Estimates, from a fitted model

# ML-estimated band-gap energy [electronvolts]; ML-estimated static dielectric constant; ML-estimated volume per atom [Å³/atom]
Sc0.4PO0.6, 0.79 15.5 16.4
Sb2S2.9Se0.1, 1.64 77 24
ordered Rb0.5K0.5O, 3.09 7.5 20
monoclinic RbAlBr3 (C2/m), 4.23 7.8 34
Cd0.19Ga0.81Sb0.8Te0.2, 0.79 15.3 29
CdS0.3I0.7F0.06, 2.28 13.1 30
AgSb3F10, 4.17 12.0 16.0
YTa0.08Nb0.92O4, 4.60 18.1 12.3
Ge4SbP4, 0.85 17.5 22
cubic Cu0.36Zn0.64In2Se4 (Fd-3m), 1.18 12.9 25
Cs2CdHg2I2Br6, 2.96 10.0 39
CsCrSe2, 1.34 10.7 26
Cs2Ba2HoInSe6, 2.61 10.9 34
Na3CrTe3, 1.12 11.6 30
Co0.98Rh2.02O4, 1.98 10.7 10.9
ScTlSe1.8S0.2, 1.00 30.4 25
GdZnPS, 1.79 16.8 21
Cu2Cd0.52Fe0.48GeS4, 1.73 10.7 19.3
SrCd1.9Zn0.1Sb2, 0.36 22.4 30
Co1.3Ga0.7O3, 2.17 10.9 9.6
Zr3Pt0.1Ni2.9Sb4, 0.20 44.1 18.7
Tb0.99Gd0.01FeO3, 2.06 26.4 11.4
Ge0.39Sn0.61Se, 0.95 26.7 25
monoclinic CsTlSe2 (P2_1/c), 1.66 10.4 36
K2TiAg2Se4, 1.83 9.6 27
Cu3Cr0.9Sn0.1S4, 0.85 9.6 18.7
BaCuBiSe3, 1.03 24.8 27
CsBi3Te5, 0.16 80 38
BaCu0.8Na0.2SbSe3, 1.39 23.4 28
PbBi0.5Sb1.5Te4, 0.22 207 32
hexagonal Fe3AsS4I (P6_3mc), 1.59 12.6 21
GdH12Br3O15, 4.87 6.0 11.3